| crystal | symmetry | system | theory | E$_{vac}$ − E$_{VBM}$ [eV] |
|---|---|---|---|---|
| Pb2CdO2BrCl | Cc | (100) surface | ML-r²SCAN+rVV10 | 6.49 |
| tetragonal Al$_{2}$InN$_{3}$(112) surface | I-4m2 | - | ML-DFT-r2SCAN | 5.52 |